# Surrogate-model predictions for possibly hypothetical materials

[ML-HSE06] GaSn2TeS3 (R-3m): predicted band-gap energy = 0.00 eV
[ML-HSE06] La5RhZn2 (Pbam): predicted band-gap energy = 0.00 eV
[ML-HSE06] Hf8In4N5 (R-3m): predicted band-gap energy = 0.00 eV
[ML-HSE06] tantalum(IV) bromide (TaBr4) (C2/m): predicted band-gap energy = 1.84 eV
[ML-HSE06] RbTa(PO4)2 (C2/m): predicted band-gap energy = 4.98 eV
[ML-HSE06] CuAtSe2 (P3m1): predicted band-gap energy = 0.32 eV
[ML-HSE06] Cs4Li2WNiAs4 (I222): predicted band-gap energy = 0.93 eV
[ML-HSE06] SrMn3BF11 (C2): predicted band-gap energy = 4.96 eV
[ML-HSE06] ZnLa6S5 (C2/m): predicted band-gap energy = 0.00 eV
[ML-HSE06] MgAsSe3 (Cmcm): predicted band-gap energy = 0.00 eV
[ML-GW (G0W0 from HSE06)] Cd3CaO4 (Pmn21): predicted band-gap energy = 2.66 eV
[ML-HSE06] C6H12Cl4Ti2N4 (Cm): predicted band-gap energy = 3.04 eV
[ML-G0W0 with spin-orbit coupling] Li8NaGa2SiO12 (P2): predicted band-gap energy = 4.35 eV
[ML-HSE06] C4H10TeSn (P21/c): predicted band-gap energy = 3.61 eV
[ML-QSGW] K5AuO2Se (C2): predicted band-gap energy = 4.61 eV
[ML-GW (G0W0 from HSE06)] LiScGeO4 (P4122): predicted band-gap energy = 6.97 eV
[ML-HSE06] InAtBr2 (C2/m): predicted band-gap energy = 2.42 eV
[an ML model of an optimally tuned hybrid with spin-orbit coupling] AgPdSbSe3 (P212121): predicted band-gap energy = 1.03 eV
[ML-HSE06] Cs3VF8 (C2/m): predicted band-gap energy = 2.80 eV
[ML-HSE06] Li6Tl2Ag3Br6Cl5 (Cmc21): predicted band-gap energy = 4.06 eV
[ML-HSE06] Ta2NiSSe4 (Cmcm): predicted band-gap energy = 0.00 eV
[ML-HSE06] PdPTe (P213): predicted band-gap energy = 0.00 eV
[ML-HSE06] NaYCl4 (I41/a): predicted band-gap energy = 6.10 eV
[ML-HSE06+D3] Li4InAl3Te4Se4 (P1): predicted band-gap energy = 3.07 eV
[ML-HSE06+D3] PdMo17Se36 (Cm): predicted band-gap energy = 0.33 eV
[ML-HSE06] Al14As3P11 (Pbcm): predicted band-gap energy = 1.75 eV
[ML-HSE06] Ba3Tb3TaSi2O14 (P321) (remark: 4f levels left out): predicted band-gap energy = 5.77 eV
[ML-HSE06] YSiBr5 (P21/m): predicted band-gap energy = 2.80 eV
[ML-HSE06] CsPBr6 (C2/c): predicted band-gap energy = 1.97 eV
[ML-HSE06] TiGe3Si8N16 (Pm): predicted band-gap energy = 3.58 eV
[ML-GW (G0W0 from HSE06)] Co2ZnSb2S (Cmc21): predicted band-gap energy = 0.39 eV
[an ML model of an optimally tuned hybrid with spin-orbit coupling] La3ScO6 (Cmc21): predicted band-gap energy = 6.19 eV